Formula; Symmetry; Method; Result
triclinic Sr7PbRh8Te8O48; P1, #1; ML-HSE06; electronic dielectric constant 4.52
monoclinic Li5Cu3Ti4O12; C2/m, #12; ML-r²SCAN+U; electronic dielectric constant 5.22
monoclinic BiCu2O2(SbO4); C2/c, #15; ML-r²SCAN and HSE06; electronic dielectric constant 4.70
monoclinic Na2PoBr2; C2/m, #12; ML-HSEsol; electronic dielectric constant 4.15
orthorhombic Hf3CO4; Cmcm, #63; ML-HSE06; electronic dielectric constant 4.84
cubic ordered CsBa0.5Ca0.5H3; Fm-3m, #225; ML-r2SCAN; electronic contribution to the dielectric constant from r2SCAN 3.20
monoclinic BaMnV2O8; C2/m, #12; ML-HSE06; electronic dielectric constant 4.07
CsLiSO4; Pnma; ML-PBEsol+U; electronic dielectric constant 2.44
rhombohedral Rb3Ac2AuS4; R-3m, #166; ML-r2SCAN; electronic contribution to the dielectric constant from r2SCAN 4.28
rhombohedral RbHoS2; R-3m, #166; ML-HSE06; electronic dielectric constant 4.34
AlSiSe3; P-31m; ML-HSE06; electronic dielectric constant 6.71
AgTaF6; Ia-3; ML-HSE06; electronic dielectric constant 2.22
cubic TaFeSb; F-43m, #216; ML-r2SCAN; electronic dielectric constant 19.9
tetragonal GeS2; P42/mnm, #136; ML-r2SCAN; electronic dielectric constant 8.1
Ba2SrS3; P-3m1; ML-HSE06; electronic dielectric constant 4.28
monoclinic Ra2Ta2O7; C2/m, #12; ML-r2SCAN; electronic dielectric constant 3.04
trigonal BiCuSI2; P3m1, #156; ML-HSE06; electronic dielectric constant 7.84
monoclinic Rb2BaThSe4; P2/m, #10; ML-HSE06; electronic dielectric constant 4.49
monoclinic SrCaSc2O5; P21/c, #14; ML-HSE06; electronic dielectric constant 3.77
rhombohedral ordered MgTe0.75Se0.25; R3m, #160; ML-HSE06; electronic dielectric constant 4.80
rhombohedral CaGaAl3OP4; R3m, #160; ML-r2SCAN; electronic contribution to the dielectric constant from r2SCAN 6.91
rhombohedral CaC2O2Br2; R3c, #161; ML-r2SCAN; electronic dielectric constant 2.79
rhombohedral LaPaO4; R-3m, #166; ML-r²SCANh; electronic dielectric constant 4.66
monoclinic K3NaFeCl6; C2/c, #15; ML-r²SCAN+U+rVV10 and HSE06; electronic dielectric constant 2.56